Task: estimate the ML-r2SCAN meta-GGA result for SnScNi$_2$O (P4/mmm).
Answer: C$_{33}$ 215 GPa

Task: estimate the ML-r2SCAN meta-GGA result for ZrHf$_2$ScN$_4$ (P2/m).
Answer: universal anisotropy factor A$_U$ 0.117

Q: What does ML-r2SCAN meta-GGA give for Al$_4$CoLaSi$_2$ (P4/mmm)?
A: The bulk modulus (K) is 104 GPa.

Q: What does ML-r2SCAN+rVV10 give for Pt$_3$Gd$_3$K$_6$I$_5$Br$_4$ (P$\bar{4}$2$_1$m)?
A: The cohesive energy with SOC is 3.64 eV atom⁻¹.

Task: estimate the ML-r2SCAN meta-GGA result for Mn$_3$MoNb$_2$ (P4/mmm).
Answer: percentage of solar radiation absorbed by an opaque slab 38.0 %

Q: What does ML-r2SCAN meta-GGA give for Cs2KAlH6 (Fm-3m)?
A: The CB1–CB2 separation is 1.80 eV.

Task: estimate the ML-r2SCAN meta-GGA result for Pt$_3$Mg$_2$Ta$_3$ (P6$_3$/mcm).
Answer: minimum plasma frequency 2.19 eV

Task: estimate the ML-r2SCAN meta-GGA result for YS$_2$ (P2$_1$/c).
Answer: total infrared intensity 1412 km/mol

Task: estimate the ML-r2SCAN meta-GGA result for La$_8$P$_4$Se$_3$ (C2/m).
Answer: total density of states (TDOS) at E$_F$ 0.491 per eV per atom

Task: estimate the ML-r2SCAN meta-GGA result for TiReRhAl (F-43m).
Answer: C$_{11}$ 360 GPa

Task: estimate the ML-r2SCAN meta-GGA result for AgRh$_4$La$_2$Si$_3$ (P$\bar{4}$m2).
Answer: ε$_2$ at 5 eV excluding the intraband (Drude) term 7.11

Q: What does ML-r2SCAN meta-GGA give for BaNbCo$_2$ (Fm$\bar{3}$m)?
A: The volume-normalized absorption cross section of a small nanosphere in water (400–700 nm) is 11.7 μm²/μm³.

Q: What does ML-r2SCAN + SOC give for Ga$_2$O$_5$Se (C2/m)?
A: The energy separation of the spin-split valence bands is 0.00 meV.

Q: What does ML-r2SCAN, against HSE06's band edges give for a hydrogen interstitial (H$_{i}$) in ordered Mg$_{1.5}$Zn$_{0.5}$PN$_3$ (Cmc2$_1$)?
A: The min(E$_T$ − E$_V$, E$_C$ − E$_T$) for the deepest defect level is 1.56 eV.

Task: estimate the ML-r2SCAN+rVV10 result for Mo$_2$C(010) on top of Cu$_2$CdSnTe$_4$(001).
Answer: d$_{min}$ (film–substrate) 2.07 Å

Task: estimate the ML-r2SCAN meta-GGA result for AuRh$_3$La$_4$ (Pmm2).
Answer: lowest-energy plasmon 10.9 eV